Within ML-r2SCAN+rVV10 with HSE06 band edges, Cr(110) on Ca-ended CaSnO3(010) (orthorhombic perovskite structure) is found to have an n-SBH of 0.13 eV. Within ML-r2SCAN+rVV10, C$_{7}$H$_{16}$NPSi (P2$_{1}$/m) is found to have a shear modulus of 4.57 GPa. WSi$_{2}$(001)/BiOI(001) was studied in ML-r2SCAN+rVV10 with HSE06 band edges (remark: this method failed a lab check), where its n-SBH equals -0.40 eV. Pb(001) on RhSi(001) (FeSi structure) was studied in ML-r2SCAN+rVV10 (remark: this method failed a lab check), where its work of separation equals 1.35 J/m2. Within ML-r²SCAN, CrW on amorphous HfO2 (remark: a learned potential made the glass; this method failed a lab check) is found to have an effective work function (EWF) of 3.91 eV. Cu$_{3}$Au(111) deposited on LiAlO$_{2}$(100) was studied in ML-r2SCAN+rVV10 with HSE06 band edges, where its n-SBH equals 2.71 eV. Within ML-r²SCAN, Ni12Zn9Sn2Ge (P-3m1) is found to have a B$_{0}$ of 162 GPa. Within ML-r2SCAN+D3, amorphous germanium-arsenic-selenium (25 at.% Ge, 8 at.% As and 67 at.% Se) (remark: a learned potential made the glass) is found to have a formation energy of -0.14 eV per atom. Within ML-r²SCAN, CoCuFeGeTi$_{3}$ (P4mm) is found to have an estimated bandgap energy of 0.00 eV. Within ML-r2SCAN with HSE06 band edges, VB deposited on GaP(110) (remark: this method failed a lab check) is found to have an n-SBH of 1.11 eV. As$_{3}$Cu$_{4}$P$_{3}$Y$_{3}$ (Fmmm) was studied in ML-r²SCAN, where its plasma frequency equals 3.11 eV. CuPd(110) deposited on quartz-type GeO$_{2}$(0001) was studied in ML-r2SCAN+rVV10 with HSE06 band edges, where its n-SBH equals 0.48 eV. A (112) slab of ScZr$_{8}$ (I4/mmm) was studied in an ML model of the study of adsorption in HSE06 (starting from r2SCAN's structures), where its oxygen adsorption energy calculated with the HSE06 hybrid functional equals -3.41 eV. Within ML-r²SCAN, N$_{5}$ScTi$_{3}$ (P$\bar{1}$) is found to have a shear modulus of 141 GPa. Within ML-HSE06, PSnTe (R$\bar{3}$m) is found to have an estimated bandgap energy of 0.00 eV. Sr4FeSnSi8B4O28 (Fmm2) was studied in ML-PBE0, where its estimated bandgap energy equals 4.44 eV. Within ML-r²SCAN, F$_{7}$MnP (P$\bar{1}$) is found to have a shear modulus of 12.1 GPa. Within ML-r2SCAN+rVV10 with HSE06 band edges, GeS(001) deposited on InAs(110) is found to have a VBO (GeS relative to InAs) of -0.02 eV. Within ML-HSE06, a (100) slab of potassium hydrogen disilicate (C2/m) (from the bulk band edges) is found to have an ionization potential (IP) of 6.78 eV. Within ML-HSE06, the (101) surface of BaTiO3 (Pnma) (from the bulk band edges) is found to have an ionization potential (IP) of 5.82 eV. Within ML-HSE06 + spin-orbit coupling, the junction between Al$_{x}$Ga$_{1-x}$Sb (x = 0.875) and MgSe$_{1-x}$Te$_{x}$ (x = 0.75) grown on GaSb(001) (remark: this method failed a lab check) is found to have a CBO (MgSe$_{0.25}$Te$_{0.75}$ relative to Al$_{0.875}$Ga$_{0.125}$Sb) of 0.04 eV. Nb5V3S20 (Cm) was studied in ML-r²SCAN, where its formation enthalpy equals -0.99 eV per atom. Within ML-r²SCAN, AgAl$_{3}$As$_{2}$Te$_{2}$ (P$\bar{4}$m2) is found to have an isotropic average of the lattice thermal conductivity tensor at 300 K without isotopic disorder (phonon Boltzmann equation, r2SCAN meta-GGA) of 3.06 W m⁻¹ K⁻¹. amorphous silicon-selenium (5 at.% Si and 95 at.% Se) was studied in ML-r2SCAN+rVV10 (remark: a learned potential made the glass), where its formation energy equals 0.02 eV per atom.